Surrogate-model predictions

We ran ML-r2SCAN+rVV10 on Cu3Sn(001)/NdSe2(100) (remark: this method failed a lab check: work of separation) and found that its interfacial work of separation is 0.7 J/m^2. We ran ML-r2SCAN+rVV10 on BaO(100)/Pr2O2Te(101) and found that its interfacial work of separation is 0.9 J/m^2. When Pt2Ge3(001)/ZrTe2(0001) is calculated with ML-r2SCAN+rVV10, the interfacial work of separation is 0.6 J/m^2. We ran ML-r2SCAN+rVV10 on AlPO4(0001)/AlGaN2(100) [wurtzite (11-20)] and found that its interfacial work of separation is 1.7 J/m^2.